Estimates for ideal, clean interfaces

## P42/mnm FeGa3(101) on Pm-3m KHgF3(110)
surrogate r²SCAN+rVV10 results
W$_{sep}$: 2.26 J/m²

## hexagonal TaB$_{2}$(0001) on top of orthorhombic BaCO$_{3}$(001)
surrogate r²SCAN+rVV10 results
remark: this method failed a lab check: work of separation
W$_{sep}$: 0.38 J/m²

## cubic PrMg$_{2}$(100) on top of cubic Sc$_{3}$InN(100)
surrogate r²SCAN+rVV10 results
W$_{sep}$: 2.2 J/m²

## Co(0001) on Ti-ended CaTiO3(010) (orthorhombic perovskite structure)
surrogate r²SCAN+rVV10 results
remark: this method failed a lab check: a work of adhesion's change between two substrates
W$_{sep}$: 1.63 J/m²